According to ML-r²SCAN, Pt2MoTi in Pnma, No. 62 has a spectral reflectance R(λ) at 650 nm of 59.6 %.
According to ML-r²SCAN, V2Fe4Co2Si2Ni9 in P-3m1, No. 164 has a spectral reflectance R(λ) at 650 nm of 60.1 %.
At the ML-r²SCAN level, La2Ir2Pb in P-3m1 shows a spectral reflectance R(λ) at 650 nm of 50.0 %.
At the ML-r²SCAN level, Ca9Nb4Zn8Ge4Au8 in I-43m, No. 217 shows a spectral reflectance R(λ) at 650 nm of 54.9 %.
According to ML-r²SCAN, NdPt4In in F-43m has a spectral reflectance R(λ) at 650 nm of 55.0 %.
At the ML-r²SCAN level, SiAu in C2/m, No. 12 shows a spectral reflectance R(λ) at 650 nm of 48.4 %.
At the ML-r²SCAN level, InRh3Ca2 in P-3m1, No. 164 shows a spectral reflectance R(λ) at 650 nm of 58.2 %.
According to ML-r²SCAN, Cr2PdPt6 in C2/m has a spectral reflectance R(λ) at 650 nm of 69.1 %.
At the ML-r²SCAN level, Zn16AgLa2 in R3m, No. 160 shows a spectral reflectance R(λ) at 650 nm of 63.8 %.
According to ML-r2SCAN+rVV10, CdCr2Te2 in P-4m2 has a spectral reflectance R(λ) at 650 nm of 28.0 %.
According to ML-r²SCAN, Sn2Bi2Pt7Ba in I4/mmm, No. 139 has a spectral reflectance R(λ) at 650 nm of 59.9 %.
At the ML-r²SCAN level, Bi3Ag4V8Mg in R-3, No. 148 shows a spectral reflectance R(λ) at 650 nm of 51.9 %.